A fitted model's guesses for real and hypothetical materials (not first-principles results).

At the ML-r2SCAN+rVV10 level, Ag (111) (Fm-3m) covered by LaB6 (111) (Pm-3m), lattice match 2 (remark: this method failed a lab check) shows a work of separation of 1.5 J/m².
According to ML-r2SCAN+rVV10, the (01-13) surface of Ba3SeS2 (space group P-3m1) (from the bulk band edges) has an ionization energy of 4.6 eV.